Machine-learning estimates for materials that may not exist (not calculations)

Ho3 O24 Y13 (P1, #1) by ML-r²SCAN (remark: 4f levels left out) => predicted least direct gap slope with log volume -3.6 eV
Ge2 Pb1 S10 Si1 Sn1 (Pm, #6) by ML-r2SCAN+rVV10 => predicted least direct gap slope with log volume 0.1 eV